Surrogate-model predictions

Calculations on the 1NN complex of Ba substituting for Cu with the O_Cu substitutional defect in Cu2O (Pn-3m) with surrogate HSE06 yield a reaction energy gain for Ba_Cu(+1) + O_Cu(0) → Ba_Cu–O_Cu(+1) of 1.1 eV.
With estimated HSE06, we obtain for the Cl_C-N_i complex in 4H-SiC an energy gain upon Cl_C(+1) + N_i(-1) → Cl_C–N_i(0) of 1.77 eV.
Calculations on the Ta interstitial [+3] in zinc-blende AlAs with estimated HSE06 yield a migration enthalpy of 1.9 eV.
With ML-estimated HSE06, we obtain for boron on the silicon site next to sodium in place of one silicon atom in α-quartz SiO2 a complex binding energy, B_Si(-1) + Na_Si(-3) → B_Si–Na_Si(-4) of -1.79 eV.
Calculations on Cl_As bound to a nearest-neighbour As vacancy [+3] in GaAs (F-43m) (zinc-blende) with estimated HSE06 yield a kinetic barrier to long-range diffusion of 2.34 eV.
Calculations on C on N's site next to interstitial K in orthorhombic Si2N2O with ML-predicted HSE06 yield a binding energy (attraction positive) for C_N(0) + K_i(+1) → C_N–K_i(+1) of 0.15 eV.
With ML-HSE06, we obtain for the Fe_Al-Ta_Al complex in wurtzite AlN a binding energy when E_F lies at mid-gap of 0.85 eV.
Calculations on a nearest-neighbor pair of platinum in place of one silicon atom and a palladium atom occupying a silicon site in diamond cubic Si (Fd-3m) with surrogate HSE06 yield a pair binding energy (Pd_Si(-1) + Pt_Si(-1) → Pd_Si–Pt_Si(-2)) of 1.02 eV.
Calculations on a Li_i interstitial beside substitutional Sr on the Ge sublattice in α-quartz GeO2 (P3121) with ML-predicted HSE06 yield a complex binding energy for total charge -1 of 2.17 eV.
Calculations on Zn occupying one Ga site with Cl at a site normally held by N as its nearest neighbour in wurtzite GaN with surrogate HSE06 yield a Fermi-level-dependent binding energy at mid-gap of 1.54 eV.
With ML-predicted HSE06, we obtain for a complex of substitutional Mg on the Zr site and the vanadium interstitial in monoclinic zirconium dioxide a pair binding energy for Mg_Zr[-2] + vanadium_i[+1] ⇌ (Mg_Zr–vanadium_i)[-1] (positive means attraction) of 1.11 eV.
Calculations on substitutional B on the Mg site and the Fe-on-Mg substitution on neighbouring sites in rock-salt MgO with surrogate HSE06 (remark: shallow levels aren't counted) yield a ε(+1/0) measured down from the conduction band edge of 1.27 eV.
Calculations on Cd atom at an interstitial site in the 0 charge state in Si3N4 (β-phase) with ML-estimated r2SCAN yield a migration barrier of 0.06 eV.
Calculations on a single C atom replacing O with C at a site normally held by O as its nearest neighbour in hexagonal La2O3 with estimated HSE06 (remark: shallow levels aren't counted) yield a ε(-2/-4) referenced to the valence band edge of 4.7 eV.
With ML-HSE06, we obtain for Ba on Hf's site next to interstitial O in monoclinic HfO2 (P21/c) a binding energy at E_F = the host's own trapped hole's level of 0.13 eV.
Calculations on Fe at an interstitial site and an extra Li atom between lattice sites side by side in β-Ga2O3 with surrogate HSE06 yield a binding energy (positive if they attract) (Fe_i(0) + Li_i(+1) → Fe_i–Li_i(+1)) of 0.19 eV.
With estimated HSE06, we obtain for the Be-on-Ce substitution directly beside the H_i defect in ceria (CeO2) (Fm-3m) (remark: shallow levels aren't counted) a transition level above valence band (-1/-2) of 3.45 eV.
Calculations on the N_O-Co_i pair in α-Al2O3 with ML-estimated HSE06 (remark: shallow levels aren't counted) yield a E(0/-1) − E_VBM of 7.3 eV.
With surrogate HSE06, we obtain for the first-neighbour pair formed by Ba at a site normally held by In and the In vacancy in zinc-blende InP (remark: shallow levels aren't counted) a distance of the 0/-1 level below the conduction band of 0.62 eV.
Calculations on the 1NN complex of an extra Cr atom between lattice sites with an empty B lattice site in cubic BAs (F-43m) with surrogate HSE06 yield a binding energy when E_F lies at mid-gap of 2.67 eV.
Calculations on a single Be atom replacing Y with the O_i defect as its nearest neighbour in bixbyite Y2O3 with surrogate HSE06 yield a pair binding energy at total charge +2 of 1.31 eV.
With ML-estimated HSE06, we obtain for Cd on La's site next to Se on O's site in rhombohedral LaAlO3 a complex binding energy, Cd_La(+1) + Se_O(+4) → Cd_La–Se_O(+5) of 1.25 eV.
With estimated r2SCAN, we obtain for interstitial N atoms with charge -1 in SnO2 (rutile) an energy barrier for diffusion (excluding formation) of 1.53 eV.
Calculations on the Al_In-As_In pair in cubic In2O3 with estimated HSE06 (remark: shallow levels aren't counted) yield a +2/0 level relative to the VBM of 2.32 eV.
Calculations on As on C's site next to Se on C's site in cubic diamond (C) with ML-estimated HSE06 yield a neutral complex dissociation energy of 1.46 eV.
Calculations on Al on Ge's site next to In on Ge's site in diamond-cubic Ge (Fd-3m) with ML-predicted HSE06 yield a neutral complex dissociation energy of -0.12 eV.
With estimated HSE06, we obtain for Zn in place of one Sr atom beside a Li atom occupying a Ti site in tetragonal SrTiO3 (I4/mcm) (remark: shallow levels aren't counted) a transition level above valence band (-1/-3) of 1.15 eV.
Calculations on C on the In sublattice immediately neighbouring the Ti-on-Ga substitution in In0.5Ga0.5As, with In and Ga in alternate (001) planes (the real alloy is mostly random) with surrogate HSE06 yield a binding energy for all-neutral constituents of -0.11 eV.
With ML-r2SCAN, we obtain for the Pt_Au-V_Au pair in Au (fcc) a diffusion barrier of 1.17 eV.
With ML-predicted HSE06, we obtain for a complex of C replacing a Hf atom and substitutional Li on the Zr sublattice in HfZrO4 (Pc) (an ordered alloy) (remark: shallow levels aren't counted) a ε(-1/-3) − E_V of 1.86 eV.
With ML-predicted r2SCAN, we obtain for interstitial I atoms carrying total charge +1 in hafnon, HfSiO4 a migration enthalpy of 0.34 eV.
Calculations on K on the Ru site paired with a Ru vacancy in Ru (hcp) with estimated r2SCAN yield a migration barrier of 2.53 eV.